Neural-network predictions for materials that may not exist.

Q: What does ML-r2SCAN+rVV10 give for Sr2Si in Pnma, No. 62?
A: The estimated energy gap is 0.6 eV.

Task: estimate the ML-r2SCANh result for CaCo2O4 in P31c, No. 159.
Answer: estimated energy gap 2.6 eV

Task: estimate the ML-r2SCAN+rVV10 result for Ac8CoTe7 in P-1, No. 2.
Answer: estimated energy gap 0.0 eV

Task: estimate the ML-r²SCAN result for Hf4ZnGaMo5N6 in I4/m.
Answer: estimated energy gap 0.0 eV

Task: estimate the ML-r²SCAN result for Ti2TaAu in P4/mmm.
Answer: estimated energy gap 0.0 eV

Q: What does ML-r2SCAN+rVV10 give for YNpTe4 in P2/m, No. 10?
A: The estimated energy gap is 0.0 eV.

Task: estimate the ML-r²SCAN result for KC2N3 in C2/c.
Answer: estimated energy gap 4.4 eV

Task: estimate the ML-r²SCAN result for BaHg2Cu in Fm-3m, No. 225.
Answer: estimated energy gap 0.0 eV